| Crystal | Method | Remark | Work of separation W_sep without relaxation [J/m2] |
|---|---|---|---|
| largely disordered ReTl/a-ZrO2 stack | ML-r2SCAN | a learned potential made the glass | 0.61 |
| crystalline Sc3Y on amorphous HfO2 with 2 O/nm² between them | ML-r2SCAN | a learned potential made the glass | 4.35 |
| crystalline LaTiC2/a-HfO2 stack, with 2 O/nm² at the interface | ML-r2SCAN | a learned potential made the glass | 3.50 |
| Mo3Ga on amorphous Al2O3 | ML-r2SCAN | a learned potential made the glass | 1.23 |
| Sn3Tc/a-ZrO2 stack, with 4.5 O/nm² at the interface | ML-r2SCAN | a learned potential made the glass | 2.01 |
| largely disordered Lu3Nb/a-HfSiO4 stack, with 2 O/nm² at the interface | ML-r2SCAN | a learned potential made the glass | 3.71 |
| crystalline Ir3Au on amorphous Al2O3 with 7 O/nm² between them | ML-r2SCAN | a learned potential made the glass | 1.48 |
| largely disordered AlBe/a-HfO2 stack, with 7 O/nm² at the interface | ML-r2SCAN | a learned potential made the glass | 3.69 |
| Au3W on amorphous SiO2 | ML-r2SCAN | a learned potential made the glass | 0.11 |
| crystalline TaAlN2/a-ZrO2 stack, with 7 O/nm² at the interface | ML-r2SCAN | a learned potential made the glass | 4.97 |
| Ba3Co/a-SiO2 stack | ML-r2SCAN | a learned potential made the glass | 2.57 |
| NiPb/a-HfO2 stack, with 2 O/nm² at the interface | ML-r2SCAN | a learned potential made the glass | 1.02 |
| Hf3Mo/a-ZrO2 stack | ML-r2SCAN | a learned potential made the glass | 4.24 |
| largely disordered Al3Ti/a-HfO2 stack, with 4.5 O/nm² at the interface | ML-r2SCAN | a learned potential made the glass | 2.94 |
| crystalline OsWC2 on amorphous ZrO2 | ML-r2SCAN | a learned potential made the glass | 1.73 |
| Mo3Ag/a-ZrO2 stack | ML-r2SCAN | a learned potential made the glass | 1.47 |
| Ni3Sr/a-HfO2 stack | ML-r2SCAN | a learned potential made the glass | 2.26 |
| Os3W/a-Al2O3 stack, with 7 O/nm² at the interface | ML-r2SCAN | a learned potential made the glass | 1.55 |
| crystalline Ru3Rh/a-HfO2 stack, with 2 O/nm² at the interface | ML-r2SCAN | a learned potential made the glass | 1.64 |
| Ti3Sr on amorphous HfSiO4 | ML-r2SCAN | a learned potential made the glass | 2.44 |
| crystalline Zr3ScC4/a-HfSiO4 stack | ML-r2SCAN | a learned potential made the glass | 2.72 |
| largely disordered AgPt/a-Al2O3 stack | ML-r2SCAN | a learned potential made the glass | 1.04 |
| crystalline MoTiC2/a-Al2O3 stack | ML-r2SCAN | a learned potential made the glass | 0.94 |
| crystalline ZrAlN2/a-HfO2 stack | ML-r2SCAN | a learned potential made the glass | 2.99 |